Machine-learning estimates, not calculations

{"compound": "TaN(10-10) [P-62m]/orthorhombic InGaN2(100) [wurtzite (11-20)] interface", "method": "ML-estimated r2SCAN+rVV10", "remark": "this method failed a lab check: work of separation", "ideal work of separation [J m⁻²]": 2.9}
{"compound": "tetragonal In(001)/orthorhombic Bi2TeO6(010) interface", "method": "ML-estimated r2SCAN+rVV10", "remark": "this method failed a lab check: work of separation", "ideal work of separation [J m⁻²]": 1.5}
{"compound": "P-4m2 HgCdTe2(001) [zincblende (100)] on Pm-3m KHgF3(100)", "method": "ML-estimated r2SCAN+rVV10", "ideal work of separation [J m⁻²]": 0.7}
{"compound": "cubic Pd3Sn(111)/cubic YPt3(100) interface", "method": "ML-estimated r2SCAN+rVV10", "ideal work of separation [J m⁻²]": 3.3}
{"compound": "rhombohedral CsGeI3(11-20)/orthorhombic BaI2(101) interface", "method": "ML-estimated r2SCAN+rVV10", "ideal work of separation [J m⁻²]": 0.3}
{"compound": "cubic BaO(100)/cubic MgS(100) interface", "method": "ML-estimated r2SCAN+rVV10", "ideal work of separation [J m⁻²]": 0.4}
{"compound": "P63/mmc Ti2GaN(0001) on Fm-3m Ba2MgWO6(111)", "method": "ML-estimated r2SCAN+rVV10", "remark": "this method failed a lab check: work of separation", "ideal work of separation [J m⁻²]": 1.9}
{"compound": "hexagonal Ru(0001)/tetragonal LiOH(001) interface", "method": "ML-estimated r2SCAN+rVV10", "remark": "this method failed a lab check: work of separation", "ideal work of separation [J m⁻²]": 0.5}
{"compound": "cubic NbN(100)/hexagonal SrCuAs(0001) interface", "method": "ML-estimated r2SCAN+rVV10", "remark": "this method failed a lab check: work of separation", "ideal work of separation [J m⁻²]": 0.7}
{"compound": "monoclinic Ir4Si5(001)/cubic MgAg(111) interface", "method": "ML-estimated r2SCAN+rVV10", "ideal work of separation [J m⁻²]": 2.4}
{"compound": "cubic BeS(110)/orthorhombic Sr2Ge(100) interface", "method": "ML-estimated r2SCAN+rVV10", "ideal work of separation [J m⁻²]": 0.6}
{"compound": "Fm-3m NaI(100) on Fm-3m Li3Sb(100)", "method": "ML-estimated r2SCAN+rVV10", "ideal work of separation [J m⁻²]": 0.6}
{"compound": "hexagonal YGa2(0001)/rhombohedral Ba2NF(0001) interface", "method": "ML-estimated r2SCAN+rVV10", "remark": "this method failed a lab check: work of separation", "ideal work of separation [J m⁻²]": 1.2}
{"compound": "tetragonal Mo3B2(110)/cubic HoRh(111) interface", "method": "ML-estimated r2SCAN+rVV10", "ideal work of separation [J m⁻²]": 4.4}
{"compound": "hexagonal Be(10-10)/cubic Xe(111) interface", "method": "ML-estimated r2SCAN+rVV10", "remark": "this method failed a lab check: work of separation", "ideal work of separation [J m⁻²]": 0.2}
{"compound": "cubic Ir3Ge7(100)/orthorhombic CuSe2(101) interface", "method": "ML-estimated r2SCAN+rVV10", "ideal work of separation [J m⁻²]": 1.3}
{"compound": "hexagonal Dy(0001)/cubic YRh2(110) interface", "method": "ML-estimated r2SCAN+rVV10", "ideal work of separation [J m⁻²]": 3.6}
{"compound": "orthorhombic La3TaO7(100)/tetragonal Cu2HgGeS4(001) interface", "method": "ML-estimated r2SCAN+rVV10", "ideal work of separation [J m⁻²]": 1}
{"compound": "rhombohedral Y2C(10-14)/orthorhombic BaNb2O6(010) interface", "method": "ML-estimated r2SCAN+rVV10", "remark": "this method failed a lab check: work of separation", "ideal work of separation [J m⁻²]": 1.6}
{"compound": "cubic BN(100)/cubic RbAu(100) interface", "method": "ML-estimated r2SCAN+rVV10", "ideal work of separation [J m⁻²]": 1}
{"compound": "cubic LaRu2(110)/cubic Bi2Ir2O7(110) interface", "method": "ML-estimated r2SCAN+rVV10", "ideal work of separation [J m⁻²]": 3.7}
{"compound": "Nb(110) coating on Y-terminated aluminium diboride-type YB2(0001)", "method": "ML-estimated r2SCAN+rVV10", "remark": "this method has passed no lab check, and failed one on pairs that react", "ideal work of separation [J m⁻²]": 2.6}
{"compound": "tetragonal NbIr(110)/tetragonal ZnAl2Te4(100) interface", "method": "ML-estimated r2SCAN+rVV10", "remark": "this method failed a lab check: work of separation", "ideal work of separation [J m⁻²]": 1.9}
{"compound": "orthorhombic VB(001)/orthorhombic Y3Ge4(001) interface", "method": "ML-estimated r2SCAN+rVV10", "ideal work of separation [J m⁻²]": 2.8}
{"compound": "Pd(111) coating on γ-LiAlO2-type LiAlO2(100)", "method": "ML-estimated r2SCAN+rVV10", "remark": "this method failed a lab check: a work of adhesion's change between two substrates", "ideal work of separation [J m⁻²]": 0.7}
{"compound": "rhombohedral SrZrN2(10-14)/trigonal MgI2(0001) interface", "method": "ML-estimated r2SCAN+rVV10", "ideal work of separation [J m⁻²]": 0.3}
{"compound": "tetragonal CoPt(100)/orthorhombic BiF3(010) interface", "method": "ML-estimated r2SCAN+rVV10", "remark": "this method failed a lab check: work of separation", "ideal work of separation [J m⁻²]": 0.9}
{"compound": "hexagonal YCo5(10-10)/tetragonal PtS(112) interface", "method": "ML-estimated r2SCAN+rVV10", "remark": "this method failed a lab check: work of separation", "ideal work of separation [J m⁻²]": 3.5}
{"compound": "I-42d CuBS2(101) on Fd-3m C(100)", "method": "ML-estimated r2SCAN+rVV10", "ideal work of separation [J m⁻²]": 2.2}
{"compound": "monoclinic Ti8Se3(001)/tetragonal Ta2Ni(110) interface", "method": "ML-estimated r2SCAN+rVV10", "ideal work of separation [J m⁻²]": 3.9}
{"compound": "P63mc Ru7B3(11-20) on P63/mmc Ti2GaN(0001)", "method": "ML-estimated r2SCAN+rVV10", "ideal work of separation [J m⁻²]": 5.9}
{"compound": "R-3c Ni3C(01-12) on P312 SrGeTeO6(0001)", "method": "ML-estimated r2SCAN+rVV10", "remark": "this method failed a lab check: work of separation", "ideal work of separation [J m⁻²]": 1.2}